{"formula": "Ni2Si on AlGaN2(10-10)", "xc": "ML-r2SCAN", "interfacial energy [J/m²]": 2.00}
{"formula": "amorphous Si0.74Al0.12Mg0.07B0.07O1.357N0.318", "xc": "ML-r2SCAN", "remark": "a learned potential made the glass", "DC dielectric constant": 5.30}
{"formula": "(0 0 1) BaAuSbSe3 surface", "sg": "P21/m, #11", "xc": "ML-r2SCAN+rVV10", "surface formation energy [J/m²]": 0.40}
{"formula": "ThFe4Sb12", "sg": "Im-3, #204", "xc": "ML-r2SCAN+rVV10", "shear modulus of elasticity [GPa]": 73}
{"formula": "amorphous Lu0.7Al0.3O0.91N0.39 on monolayer WSe2", "xc": "ML-r2SCAN with hybrid band edges", "remark": "a learned potential made the glass; this method failed a lab check", "ΔE_c (barrier for electrons) [eV]": 2.06}
{"formula": "(0 2 1) RhTi6N4 surface", "sg": "Cmcm, #63", "xc": "ML-r2SCAN", "WF [eV]": 3.49}
{"formula": "(0 0 1) Pd7PtBi2Al2 surface", "sg": "Pmm2, #25", "xc": "ML-RPBE", "E_ad of O using RPBE [eV]": 1.83}
{"formula": "SnTeSe10S3", "sg": "P21/c, #14", "case": "at T = 300 K", "xc": "ML-r2SCAN+rVV10", "isotope-pure lattice thermal conductivity (LTC) [W/(m·K)]": 0.75}
{"formula": "CdSr2Ti2O7", "sg": "Cmm2", "xc": "ML-r2SCAN", "high-frequency dielectric constant ε_∞ (r2SCAN)": 5.21}
{"formula": "(10-14) Hf3NbSi2N2 surface", "sg": "R-3m, #166", "xc": "ML-r2SCAN", "surface formation energy [J/m²]": 1.51}
{"formula": "Cu6Zr6HCl18", "sg": "P1", "case": "Cu and Zr on each other's sites, charge: 0", "xc": "ML-r2SCAN", "swap energy ΔE_swap for two nearby atoms [eV]": 2.61}
{"formula": "UZr3N4", "sg": "P2/c", "case": "neutral N vacancy, N-rich", "xc": "ML-r2SCAN", "defect formation enthalpy ΔH_f [eV]": 3.83}
{"formula": "In0.8125Ga0.1875As0.4375P0.5625/In0.875Al0.125As on InP(001)", "xc": "ML-HSE06 + SOC", "remark": "this method failed a lab check", "electron barrier from In0.8125Ga0.1875As0.4375P0.5625 into In0.875Al0.125As [eV]": -0.13}
{"formula": "monolayer MoSSe (Se side down) on HfSiS", "xc": "ML-r2SCAN+rVV10 with HSE06 band edges", "remark": "this method failed a lab check", "n-type barrier height [eV]": 1.17}
{"formula": "double-layer Cd(OH)2", "xc": "ML-r2SCAN+rVV10", "remark": "this method failed a lab check", "ideal work of separation [J/m²]": 0.549}
{"formula": "BeZn2Te3", "sg": "Cc, #9", "case": "Ni_{i} defect", "xc": "an ML model of the study of a defect (r2SCAN+rVV10, against HSE06's band edges)", "remark": "further charges may be stable", "E_f(defect) at E_F = (E_V + E_C)/2 for the most favorable chemical potentials [eV]": 1.67}